ML estimates for real and hypothetical materials (not simulated directly)

| crystal | symmetry | system | functional | remark | result |
|---|---|---|---|---|---|
| K$_2$Sb$_4$O$_{11}$ | C2/m | - | ML-r2SCANh | - | electronic permittivity 3.1 |
| PdBi$_2$/AlAs (001) contact | - | - | ML-DFT-r2SCAN | - | interface energy 0.8 J/m² |
| Ba$_3$Al$_2$Co$_6$Cu$_4$ | I4/mmm | neutral Cu vacancy, Cu-rich growth conditions | ML-DFT-r2SCAN | - | defect formation energy 0.7 eV |
| amorphous Zn45Ge34B13Al8 oxide | - | - | ML-r2SCAN+rVV10 | a learned potential made the glass | density 4.5 g/cm³ |